rhombohedral BiGeReO6 in R3 | ML-r²SCANh | formation energy from the elements: -1.53 eV per atom
rhombohedral disodium oxide in R3m | ML-r²SCAN+rVV10 | formation energy from the elements: -1.31 eV per atom